Estimates, from a fitted model

# ML-estimated static dielectric constant; ML-estimated formation enthalpy [eV atom⁻¹]; ML-estimated Debye θ [K]; ML-estimated volume per atom [Å³]; ML-estimated bulk modulus [gigapascals]
Al₂MgO₆Zr: 13.4, -3.50, 730, 9.8, 183
ErAlO3: 15.6, -3.77, 598, 10.1, 211
Hg₀.₉₃₄C₀.₂Zr₁.₈CuO₄.₁₁: 21.7, -2.48, 329, 13.7, 125
Be₀.₁Mg₀.₉O: 10.2, -3.11, 912, 9.2, 164
B₃Co₄F₂₁Si: 4.53, -2.75, 354, 12.4, 29.2
B₅BaK₂O₁₂V: 6.9, -2.68, 381, 13.4, 39.5
SrZrSi3O9: 8.0, -3.36, 558, 13.5, 117
O₇PY₃: 12.4, -3.65, 521, 12.7, 148
Eu2Hg2Se5: 16.8, -1.20, 159, 27, 48.9
Cr₂N₂O₁₇W₂: 8.4, -1.33, 248, 15.1, 26.8
Br₃Rh (C2/m, No. 12): 6.4, -0.59, 161, 26, 23.2
AgTa₀.₄₁Nb₀.₅₉O₃: 394, -2.14, 368, 12.2, 153
Sr₂MnSi₂O₆.₆₅S₀.₃₅: 8.6, -3.10, 440, 14.9, 94
B₃GdMg₄O₁₀: 9.0, -3.12, 619, 10.2, 139
O₃SbTl₃: 18.0, -0.96, 136, 21, 23.9
HfMgNb₂S₈: 32.7, -1.31, 288, 21, 54